ML-r²SCAN+rVV10 predicts that the N-terminated Ta₂N(1̄21̄1)–Pt₃Sn(111) interface (remark: this method failed a lab check) has a W_ad (capped at 2γ_metal) of 3.3 J/m².
ML-r²SCAN+rVV10 predicts that the TaSi₂(101̄1)–Be(0001) interface (remark: this method failed a lab check) has a W_ad (capped at 2γ_metal) of 2.8 J/m².